Machine-learning estimates, not calculations

With ML-predicted r²SCAN+rVV10, we obtain for the NaI(110) [Fm3̄m]/ZnTe(110) [F4̄3m] interface a W_sep of 0.5 J/m^2.
Calculations on the VH₂(111) [Fm3̄m]/Rh(111) [Fm3̄m] interface with ML-predicted r²SCAN+rVV10 yield a W_sep of 3.92 J/m^2.
With ML-predicted r²SCAN+rVV10, we obtain for the Pd₂B(101) [Pnnm]/NiB(010) [Cmcm] interface a W_sep of 3.06 J/m^2.
Calculations on Pm-3m ScRh3(100) on Fd-3m MgSc2S4(100) with ML-predicted r²SCAN+rVV10 (remark: this method failed a lab check: work of separation) yield a W_sep of 2.32 J/m^2.
Calculations on the SrNbO₃(010) [Pnma]/Au(100) [Fm3̄m] interface with ML-predicted r²SCAN+rVV10 yield a W_sep of 1.87 J/m^2.
With ML-predicted r²SCAN+rVV10, we obtain for the Ca(110) [Fm3̄m]/Ge₂ON₂(110) [Cmc2₁] interface (remark: this method failed a lab check: work of separation) a W_sep of 3.38 J/m^2.
Calculations on the V(100) [Im3̄m]/YAg(110) [Pm3̄m] interface with ML-predicted r²SCAN+rVV10 yield a W_sep of 2.78 J/m^2.
Calculations on the TbMg(100) [Pm3̄m]/B₆O(011̄2) [R3̄m] interface with ML-predicted r²SCAN+rVV10 (remark: this method failed a lab check: work of separation) yield a W_sep of 3.83 J/m^2.
With ML-predicted r²SCAN+rVV10, we obtain for the HfIr₃(100) [Pm3̄m]/La₂Sn₂O₇(100) [Fd3̄m] interface (remark: this method failed a lab check: work of separation) a W_sep of 2.33 J/m^2.
With ML-predicted r²SCAN+rVV10, we obtain for P63/mmc Cr2AlC(10-10) on P63/mmc Mo2GaC(0001) a W_sep of 3.64 J/m^2.
Calculations on the La₂BiO₂(103) [I4/mmm]/YCuS₂(100) [Pnma] interface with ML-predicted r²SCAN+rVV10 (remark: this method failed a lab check: work of separation) yield a W_sep of 0.92 J/m^2.
With ML-predicted r²SCAN+rVV10, we obtain for the Ta₃B₂(100) [P4/mbm]/YPtSb(110) [F4̄3m] interface (remark: this method failed a lab check: work of separation) a W_sep of 2.84 J/m^2.
Calculations on the Pt₃Ge₂(001) [Pnma]/ZnS(101̄0) [P6₃mc] interface with ML-predicted r²SCAN+rVV10 (remark: this method failed a lab check: work of separation) yield a W_sep of 0.9 J/m^2.
With ML-predicted r²SCAN+rVV10, we obtain for the BaPdS₂(010) [Cmcm]/LaSF(001) [P4/nmm] interface a W_sep of 0.42 J/m^2.
Calculations on Ce(001)/ZrN(110) with ML-predicted r²SCAN+rVV10 (remark: this method has passed no lab check, and failed one on pairs that react) yield a W_sep of 2.86 J/m^2.
Calculations on the Li(110) [Im3̄m]/Mg₂Si(111) [Fm3̄m] interface with ML-predicted r²SCAN+rVV10 (remark: this method failed a lab check: work of separation) yield a W_sep of 1.05 J/m^2.
With ML-predicted r²SCAN+rVV10, we obtain for P63/mmc Re(10-10) on Pnma YCuS2(100) (remark: this method failed a lab check: work of separation) a W_sep of 1.89 J/m^2.
With ML-predicted r²SCAN+rVV10, we obtain for the Pt₂Si(101) [I4/mmm]/V₃Sb(100) [Pm3̄n] interface a W_sep of 3.4 J/m^2.
Calculations on the DyH₂(110) [Fm3̄m]/FeAl₆(100) [Cmcm] interface with ML-predicted r²SCAN+rVV10 yield a W_sep of 1.74 J/m^2.
Calculations on the YSi(111) [Cmcm]/SrZnO₂(001) [Pnma] interface with ML-predicted r²SCAN+rVV10 (remark: this method failed a lab check: work of separation) yield a W_sep of 1.64 J/m^2.
Calculations on P63/mmc PtSb(10-10) on Fm-3m CaSe(100) with ML-predicted r²SCAN+rVV10 (remark: this method failed a lab check: work of separation) yield a W_sep of 0.37 J/m^2.
Calculations on the PtIn₂(111) [Fm3̄m]/PtCoO₂(0001) [R3̄m] interface with ML-predicted r²SCAN+rVV10 yield a W_sep of 3.68 J/m^2.
With ML-predicted r²SCAN+rVV10, we obtain for the Pd₄S(100) [P4̄2₁c]/Cu(111) [Fm3̄m] interface a W_sep of 3.32 J/m^2.
Calculations on Pm-3m LaZn(100) on I4/mcm Nb5Ge3(211) with ML-predicted r²SCAN+rVV10 yield a W_sep of 3.09 J/m^2.